Approximate values from a learned model for real and hypothetical materials

With ML-r2SCAN+rVV10, we obtain for the nickel monoaluminide (110)/1L-h-BN junction a unrelaxed work of separation of 0.30 J/m².
Calculations on the magnesium(0001)/1L-Sb2Te3 junction with ML-r2SCAN+rVV10 yield a unrelaxed work of separation of 0.75 J/m².
With ML-r2SCAN+rVV10, we obtain for the cobalt(0001)/1L-ZrS2 junction a unrelaxed work of separation of 1.44 J/m².
Calculations on the cadmium(10-10)/1L-SnS2 junction with ML-r2SCAN+rVV10 yield a unrelaxed work of separation of 0.50 J/m².
With ML-r2SCAN+rVV10, we obtain for monolayer WSi2N4 on HfN(100) a unrelaxed work of separation of 0.70 J/m².
With ML-r2SCAN+rVV10, we obtain for monolayer PtTe2 on Pt(100) a unrelaxed work of separation of 2.09 J/m².
Calculations on monolayer PbI2 on Re(0001) with ML-r2SCAN+rVV10 yield a unrelaxed work of separation of 0.68 J/m².
With ML-r2SCAN+rVV10, we obtain for the zirconium nitride (100)/1L-MoSi2N4 junction a unrelaxed work of separation of 0.74 J/m².
Calculations on monolayer PtSe2 on Au(111) with ML-r2SCAN+rVV10 yield a unrelaxed work of separation of 0.80 J/m².
Calculations on the nickel monoaluminide (110)/1L-SnSe2 junction with ML-r2SCAN+rVV10 yield a unrelaxed work of separation of 4.49 J/m².
With ML-r2SCAN+rVV10, we obtain for the niobium disulfide/1L-HfSe2 junction a unrelaxed work of separation of 0.27 J/m².
Calculations on the titanium disulfide/1L-GaSe junction with ML-r2SCAN+rVV10 yield a unrelaxed work of separation of 0.25 J/m².